amorphous Hf47Al29Si24 oxynitride with 23% N
functional: ML-r2SCAN with HSE06's shift
remark: a learned potential made the glass; this method failed a lab check
predicted Tauc gap: 4.35 eV

amorphous Al75Zr25 oxynitride with 8% N
functional: ML-r2SCAN with HSE06's shift
remark: a learned potential made the glass; this method failed a lab check
predicted Tauc gap: 4.79 eV

amorphous Ge24Te33S43
functional: ML-r2SCAN with HSE06's shift
remark: a learned potential made the glass; this method failed a lab check
predicted Tauc gap: 1.05 eV

amorphous 82.9TeO2·13.5SiO2·3.6Na2O
functional: ML-r2SCAN with HSE06's shift
remark: a learned potential made the glass; this method failed a lab check
predicted Tauc gap: 3.63 eV

amorphous 94.7HfO2·3.2La2O3·2.1Ta2O5
functional: ML-r2SCAN with HSE06's shift
remark: a learned potential made the glass; this method failed a lab check
predicted Tauc gap: 5.32 eV

amorphous In7Te76Se17
functional: ML-r2SCAN with HSE06's shift
remark: a learned potential made the glass; this method failed a lab check
predicted Tauc gap: 0.59 eV

amorphous 50.3HfO2·42.8BaO·7Al2O3
functional: ML-r2SCAN with HSE06's shift
remark: a learned potential made the glass; this method failed a lab check
predicted Tauc gap: 5.33 eV

amorphous Ge22As35Se26S17
functional: ML-r2SCAN with HSE06's shift
remark: a learned potential made the glass; this method failed a lab check
predicted Tauc gap: 1.31 eV

amorphous Se70Na22P8 oxide
functional: ML-r2SCAN with HSE06's shift
remark: a learned potential made the glass; this method failed a lab check
predicted Tauc gap: 4.50 eV

amorphous Ta29Te71
functional: ML-r2SCAN with HSE06's shift
remark: a learned potential made the glass; this method failed a lab check
predicted Tauc gap: 1.26 eV

amorphous Ti84Zr11Nb5 oxide
functional: ML-r2SCAN with HSE06's shift
remark: a learned potential made the glass; this method failed a lab check
predicted Tauc gap: 4.03 eV

amorphous 27.6Al2O3·50.7TiO2·21.6La2O3
functional: ML-r2SCAN with HSE06's shift
remark: a learned potential made the glass; this method failed a lab check
predicted Tauc gap: 4.55 eV

amorphous 68.4ZrO2·25.7Ga2O3·5.9Ta2O5
functional: ML-r2SCAN with HSE06's shift
remark: a learned potential made the glass; this method failed a lab check
predicted Tauc gap: 5.01 eV

amorphous 32.1B2O3·54SiO2·13.9Li2O
functional: ML-r2SCAN with HSE06's shift
remark: a learned potential made the glass; this method failed a lab check
predicted Tauc gap: 7.53 eV

amorphous Cr51Co49 oxide
functional: ML-r2SCAN with HSE06's shift
remark: a learned potential made the glass; this method failed a lab check
predicted Tauc gap: 3.62 eV

amorphous 61.3Y2O3·38.7SiO2
functional: ML-r2SCAN with HSE06's shift
remark: a learned potential made the glass; this method failed a lab check
predicted Tauc gap: 5.68 eV

amorphous 40HfO2·31SiO2·29TiO2
functional: ML-r2SCAN with HSE06's shift
remark: a learned potential made the glass; this method failed a lab check
predicted Tauc gap: 4.40 eV

amorphous 68.7HfO2·21.5ZrO2·7.2SiO2·2.6Ta2O5
functional: ML-r2SCAN with HSE06's shift
remark: a learned potential made the glass; this method failed a lab check
predicted Tauc gap: 5.21 eV

amorphous 88.9HfO2·8.3Y2O3·2.8Al2O3
functional: ML-r2SCAN with HSE06's shift
remark: a learned potential made the glass; this method failed a lab check
predicted Tauc gap: 5.52 eV

amorphous 59BaO·25.4SiO2·10.4Bi2O3·5.2Y2O3
functional: ML-r2SCAN with HSE06's shift
remark: a learned potential made the glass; this method failed a lab check
predicted Tauc gap: 3.80 eV

amorphous Mg0.62Sr0.38O0.429N0.381
functional: ML-r2SCAN with HSE06's shift
remark: a learned potential made the glass; this method failed a lab check
predicted Tauc gap: 2.40 eV

amorphous 48.5ZrO2·24.2Ta2O5·15.9Y2O3·11.4Sc2O3
functional: ML-r2SCAN with HSE06's shift
remark: a learned potential made the glass; this method failed a lab check
predicted Tauc gap: 4.96 eV

amorphous Ta69Al23C8 oxide
functional: ML-r2SCAN with HSE06's shift
remark: a learned potential made the glass; this method failed a lab check
predicted Tauc gap: 4.77 eV

amorphous Ge18Te60Se22
functional: ML-r2SCAN with HSE06's shift
remark: a learned potential made the glass; this method failed a lab check
predicted Tauc gap: 0.77 eV